{"formula": "a-Ta₁₈Ge₃₇Te₃₈Se₇ (at.%)", "xc": "ML-r²SCAN+rVV10", "remark": "a learned potential made the glass", "per-atom formation energy [eV atom⁻¹]": -0.1}
{"formula": "monolayer MoSSe (S side down) on Cd(0001)", "xc": "ML-r²SCAN+rVV10", "ideal work of separation (unrelaxed) [J/m²]": 0.5}
{"formula": "CrRh3", "sg": "Pm-3m", "case": "(100) surface", "xc": "ML-r²SCAN", "surface energy γ [J/m²]": 2.6}
{"formula": "BiScO3/Ba0.5Pb0.5HfO3 on LaAlO3(001)", "xc": "an ML model of a dielectric-dependent hybrid + spin-orbit coupling", "remark": "this method failed a lab check", "CBO (Ba₀.₅Pb₀.₅HfO₃ − BiScO₃) [eV]": -0.2}
{"formula": "BaNi₂SbAs", "sg": "P6₃/mmc, hexagonal", "xc": "ML-r²SCAN", "formation enthalpy [eV atom⁻¹]": -0.6}
{"formula": "tetragonal ZnCN₂(110) deposited on hexagonal WN(101̄0)", "xc": "ML-r²SCAN+rVV10", "remark": "this method failed a lab check", "separation work [J/m²]": 0.7}
{"formula": "Ti8O15", "sg": "P1", "case": "Sb on Ti's site, in the growth that favours it most", "xc": "ML-r²SCAN with HSE06 band edges", "remark": "further charges may be stable", "formation energy ΔE_f with the Fermi level at the center of the bandgap [eV]": 1.0}
{"formula": "TcY on amorphous HfO2", "xc": "ML-r²SCAN", "remark": "a learned potential made the glass", "work of separation W_sep without relaxation [J/m²]": 3.3}
{"formula": "perovskite LaRhO₃(100)/cubic ScPtSb(110) interface", "xc": "ML-r²SCAN+rVV10 with HSE06 band edges", "VBO (LaRhO₃ − ScPtSb) [eV]": -1.6}
{"formula": "a-Al₇₀B₂₂Te₈ (at.%)", "xc": "ML-r²SCAN", "remark": "a learned potential made the glass", "gravimetric density [g/cm^3]": 3.6}
{"formula": "antiperovskite Mg₃PN (110) surface", "xc": "ML-r²SCAN+rVV10", "ionization energy [eV]": 3.1}
{"formula": "K(110) on TiO2-ended SrTiO3(001) (cubic perovskite structure)", "xc": "ML-r²SCAN+rVV10 with HSE06 band edges", "n-type Schottky barrier [eV]": -0.2}
{"formula": "SrCaSi₂F₁₂", "sg": "P4̄2m, tetragonal", "xc": "ML-r²SCAN", "predicted band gap E_g [eV]": 7.7}
{"formula": "TlSn₂VF₈", "sg": "P1̄, triclinic", "case": "V–Tl antisite pair, charge: 0", "xc": "ML-r²SCAN+U", "energy cost of swapping two nearby atoms [eV]": 2.0}
{"formula": "Sn5SeTe4", "sg": "I4/m", "xc": "ML-HSE06", "predicted band gap E_g [eV]": 0.1}
{"formula": "K₇Co₇O₁₆", "sg": "P4̄, tetragonal", "xc": "ML-r²SCAN+U", "shear modulus [GPa]": 18}